Estimates, from a fitted model

For each compound: ML-estimated Debye temperature [K]; ML-estimated coefficient of thermal expansion [10⁻⁶/K]; ML-estimated shear modulus [GPa]; ML-estimated atomic volume [Å³ per atom]
KSn2As2 (R-3m) | 210 20 20 28
CuCo2Ba2As2O2 | 270 14 42 18.1
YZn4Pd | 330 16 48 16.9
Ti3Al0.25Ga0.75 | 440 11 57 16.6
Pr2Ge3F | 280 14 40 21
SAg9Pb4 | 140 24 16 21
La0.31Ce0.69Sn3 | 210 16 27 27
SmGa2Sb2 | 240 13 32 26
YCo3Ge2 | 460 11 90 14.6
Nb5Ge2Co | 420 9 100 16.2
PrGe6Si6 | 380 8.0 49 21
Rh4Bi12Pr | 160 14 25 26
Ag2MgTiS4 (Pna21) | 230 6.7 14 22
BaYb2O4 | 350 11 59 15.0
tetragonal Sn2Cu2Ba (I4/mmm) | 240 18 27 23
Mn2.5Au0.5Mg | 320 18 47 15.8